Estimated by a model fitted to DFT

Compound, Theory, Remark, Interface separation energy [J/m²]
CsCl-type NdZn (110) on an orthorhombic Rh2O3 (100) substrate, ML-estimated r2SCAN+rVV10, this method failed a lab check: work of separation, 3.65